Neural-network predictions:

We ran ML-r²SCAN+rVV10 on a neutral Ce vacancy defect in CeAgSe2 (I4_1md, #109) (Ce-rich) and found that its formation energy is 5.56 eV.
When a neutral O vacancy defect in Sn2CoB6O12 (R-3, #148) (O-rich) is calculated with ML-r²SCAN+U, the formation energy is 6.07 eV.
We ran ML-DFT-r2SCAN on a neutral Ba vacancy defect in BaAuGe (P2_13, #198) (Ba-rich) and found that its formation energy is 3.12 eV.
We ran ML-DFT-r2SCAN on a neutral O vacancy in NaTh2(AsO4)3 (C2/c) (O-rich) and found that its formation energy is 2.27 eV.